Machine-learning estimates, not calculations

Crystal, Symmetry, System, Method, Result
c-Si, -, (Lu(Si) + Li(Si)) complex, ML-HSE06 hybrid DFT, binding energy Eb (energy released on pairing) for Li(Si)[0] + Lu(Si)[0] -> (Li(Si)–Lu(Si))[0] 2.2 eV
HfO2, Pca21, (Li(i) + Hf(O)) complex, ML-predicted HSE06 hybrid DFT, binding energy Eb (energy released on pairing) for Hf(O)[−2] + Li(i)[+1] -> (Hf(O)–Li(i))[−1] 0.98 eV
wurtzite GaN, -, (Va(Ga) + S(N)) complex, ML-HSE06 hybrid DFT, binding energy Eb (energy released on pairing) for S(N)[+1] + Va(Ga)[−2] -> (S(N)–Va(Ga))[−1] 2.58 eV
4H-SiC, -, vanadium interstitial next to cobalt replacing carbon, estimated HSE06 hybrid DFT, binding energy Eb (energy released on pairing) for Co(C)[+1] + vanadium(i)[+2] -> (Co(C)–vanadium(i))[+3] 0.63 eV